Neural-network predictions for possibly hypothetical materials.

ML-HSE06 with spin–orbit coupling run on In0.875Ga0.125As0.4375P0.5625/InGaP (In fraction 0.9375) heterostructure, pseudomorphic on GaAs(001) (remark: this method failed a lab check) finished: hole barrier from the first layer into the second = 0.29 eV
ML-DD-RSH-CAM run on HfSe2 (P-3m1), F on Se's site (remark: further charges may be stable) finished: transition level above valence band (+1/0) = 1.25 eV